| Formula | Space group | System | Method | Ionization potential (IP) [eV] |
|---|---|---|---|---|
| zinc telluride | P63mc, hexagonal | (11-21) surface plane, from the bulk band edges | ML-r2SCAN+rVV10 | 5.37 |
| Ni2N2O7 | C2/m, monoclinic | (110) surface plane, from the bulk band edges | ML-r2SCAN+U | 7.59 |
| magnesium silicon nitride | P41212, tetragonal | (001) surface plane, from the bulk band edges | ML-HSE06 | 6.08 |
| Pb(N3)Br | Pnma | (011) surface, from the bulk band edges | ML-r2SCAN | 6.54 |